# Output of a DFT surrogate for materials that may not exist (not calculations)

With ML-r²SCAN+rVV10, we obtain for the NiSi2(110)–monolayer GaS interface an unrelaxed separation energy per unit area of 0.31 J m-2.

With ML-DFT-r2SCAN, we obtain for TiVGaN (space group P63mc) a formation energy of -1.10 eV/atom.

Calculations on a-NbZrOx (Nb:Zr = 86:14) with ML-r²SCAN+rVV10 (remark: a learned potential made the glass) yield a mass per unit volume of 4.35 g/cm3.

Calculations on CeTeS (space group Aem2) with ML-r²SCAN+rVV10 yield a formation energy of -1.86 eV/atom.

With ML-DFT-r2SCAN, we obtain for tetragonal La3NiSe4 (space group I-42d) an ωp of 1.30 eV.

With ML-DFT-r2SCAN, we obtain for As and Rb on each other's sites in RbMnZnAs2 (space group Pnma) (charge: 0) a formation energy of a close antisite pair of 3.03 eV.

With ML-DFT-PBEsol, we obtain for the (001) surface of LuZrTaN4 (space group Pnma) a surface energy of 1.47 J m-2.

With an ML model of a dielectric-dependent hybrid+SOC, we obtain for the Sr0.5Pb0.5Zr0.75Hf0.25O3/PbSn0.75Hf0.25O3 interface (substrate: SrTiO3(001)) (remark: this method failed a lab check) an Ev(Sr0.5Pb0.5Zr0.75Hf0.25O3) - Ev(PbHf0.25Sn0.75O3) of 0.41 eV.

With ML-DFT-r2SCAN, we obtain for a-Ti0.49Nb0.34La0.17Ox (remark: a learned potential made the glass) a static relative permittivity εr of 27.7.

Calculations on a Nb3Ge contact on AlGaN2(000-1) with ML-r²SCAN with HSE06 band edges (remark: this method failed a lab check) yield a ΦBn of 1.80 eV.

With ML-r²SCAN+rVV10 with HSE06 band edges, we obtain for BaSnO3(110) (Pm-3m) with a Bi2Al4O9(100) (Pbam) overlayer an Ev(Bi2Al4O9) - Ev(BaSnO3) of 0.79 eV.

With ML-DFT-r2SCAN, we obtain for a VSn2 contact on N-terminated diamond(110) an interfacial energy γ of 4.90 J m-2.